These calculated values have been blurred a little, so none is exact

monoclinic HfO2 (P21/c), vacancy left by a missing Hf atom and W substituting for Hf side by side by approximate HSE06 (remark: W_Hf–v_Hf(-4) may not be converged; W_Hf–v_Hf can rearrange into a lower defect) -> -3/-4 ionization level above the VBM 4.66 eV